Predictions of a model fitted to DFT (not calculations)

With ML-HSE06+SOC, we obtain for the interface of Al₀.₆₈₇₅Ga₀.₃₁₂₅P with In₀.₅Al₀.₅P grown on GaAs₀.₇₅Sb₀.₂₅(001) (remark: this method failed a lab check) a hole barrier from the first layer into the second of 0.12 eV.
With ML-HSE06+SOC, we obtain for In0.25Ga0.75As/GaP on In0.125Ga0.875As(001) (remark: this method failed a lab check) a hole barrier from the first layer into the second of 0.27 eV.
Calculations on the interface of GaAs with Cd₀.₀₆₂₅Mg₀.₉₃₇₅S grown on InP(110) with ML-HSE06+SOC (remark: this method failed a lab check) yield a hole barrier from the first layer into the second of 2.32 eV.
Calculations on the interface of In₀.₈₇₅Ga₀.₁₂₅As with Al₀.₆₂₅Ga₀.₃₇₅As₀.₄₃₇₅Sb₀.₅₆₂₅ grown on InP(110) with ML-HSE06+SOC (remark: this method failed a lab check) yield a hole barrier from the first layer into the second of -0.05 eV.
With ML-HSE06+SOC, we obtain for the interface of In₀.₂₅Ga₀.₇₅As with Al₀.₂₅Ga₀.₇₅As₀.₆₂₅Sb₀.₃₇₅ grown on GaAs(001) (remark: this method failed a lab check) a hole barrier from the first layer into the second of -0.33 eV.
With ML-HSE06+SOC, we obtain for the interface of In₀.₆₈₇₅Ga₀.₃₁₂₅As with AlAs₀.₃₁₂₅Sb₀.₆₈₇₅ grown on GaSb(001) (remark: this method failed a lab check) a hole barrier from the first layer into the second of 0.03 eV.
Calculations on the interface of InP with Al₀.₆₈₇₅Ga₀.₃₁₂₅As₀.₄₃₇₅Sb₀.₅₆₂₅ grown on InP(110) with ML-HSE06+SOC (remark: this method failed a lab check) yield a hole barrier from the first layer into the second of -0.63 eV.
Calculations on the interface of In₀.₂₅Ga₀.₇₅N with ZnO grown on GaN(101̄0) with ML-HSE06+SOC (remark: this method failed a lab check) yield a hole barrier from the first layer into the second of 0.16 eV.